Note: every value here is a machine-learned estimate of the named method's result; none was calculated or measured. Some random noise has been added.

For rock salt-structured KCl(110) coated with Cr(110), with 2.7 B atoms per square nanometre at the boundary (remark: this method failed a lab check: a work of adhesion's change between two substrates), the separation energy per unit area (after relaxation, impurity kept on the side that minimizes the energy) at the estimated r²SCAN+rVV10 level of theory is about 0.75 J m-2.
With exchange and correlation described by estimated DFT-r2SCAN, the relaxed separation energy per unit area for Fe(110) in contact with BaO-terminated cubic perovskite-structured BaTiO3(001) across an interface containing B at 0.20 monolayer coverage (remark: not checked against measurements) is 1.23 J m-2.
The estimated DFT-r2SCAN functional places the bulk-to-interface transfer energy (dopant energy at the best interface site minus that in the semiconductor) for one P atom in place of a host Si atom at the junction of ScIr and Si(110) (remark: an idealized interface) at about -1.38 eV.
Next is the Mo3Si (A15)/Si(110) heterointerface hosting interstitial Sc (remark: an idealized interface), where estimated DFT-r2SCAN puts the segregation energy (final minus initial energy as the dopant leaves the semiconductor interior for the best interface site) at about -2.48 eV.
For a layer of Ta(110) on a substrate of molybdenum disilicide-structured MoSi2(001) with 5.4 atoms/nm² of F sandwiched between them (remark: not checked against measurements), the relaxed film-substrate work of separation expected from estimated DFT-r2SCAN is about 1.1 J m-2.
For reference, the estimated r²SCAN+rVV10 relaxed separation work (lower of the values for leaving the impurity on the film or on the substrate) for the Sr(001)/Ti-terminated Mn5Si3-structured Ti5Si3(0001) boundary decorated with 5.6 atoms of Si per square nanometre (remark: this method has passed no lab check, and failed one on pairs that react) is 2.06 J m-2.
Modelling As on Cu's site next to S on O's site in Cu2O (Pn-3m) with estimated DFT-HSE06, one finds that the pairing energy for neutral defects (isolated defects minus complex) is about 0.5 eV.
If you need the relaxed film-substrate work of separation for the Ga(010)/Ta-terminated TaN(10-11) (tungsten carbide type) junction incorporating H impurities at 3.7e14 cm⁻² (remark: this method has passed no lab check, and failed one on pairs that react), estimated r²SCAN+rVV10 gives 2.3 J m-2.
Method: estimated DFT-HSE06; property: total binding energy (neutral cluster relative to all its separate neutral parts, positive if bound); structure: a vacancy decorated with one Al and one B on adjacent substitutional sites in diamond-cubic germanium (Fd-3m); value: about 0.7 eV.
Estimated DFT-HSE06 predicts the pair binding energy for neutral defects (positive if bound) for As on O's site next to Au on Hf's site in monoclinic HfO2 (P21/c) to be about 3.2 eV.
The short answer is that the estimated r²SCAN+rVV10 relaxed adhesion energy (work per area to split the interface, minimized over which surface keeps the impurity) for a film of Rh(111) on rock salt-structured LiF(001) with a sheet density of 2.3e14 S atoms per cm² at the interface (remark: this method failed a lab check: a work of adhesion's change between two substrates) is about 0.5 J m-2.
With the estimated DFT-HSE06 functional, the Eb (neutral pair from neutral constituents, energy released on pairing) for a defect pair of an interstitial fluorine atom and sulfur substituting for oxygen in tetragonal tin monoxide works out to 0.0 eV.
Within the estimated DFT-HSE06 approximation, the binding energy Eb for neutral defects (energy released on pairing) for F on Ge's site next to Pd on Ge's site in diamond-cubic Ge (Fd-3m) takes the value about 1.4 eV.
Applied to Co(0001) in contact with fluorite-structured CeO2(111) across an interface containing 2.6e14 atoms/cm² of O (remark: this method failed a lab check: a work of adhesion's change between two substrates), estimated r²SCAN+rVV10 gives the work of separation (relaxed separated slabs minus the joined interface, per unit area, with the impurity on its preferred side) as 1.5 J m-2.
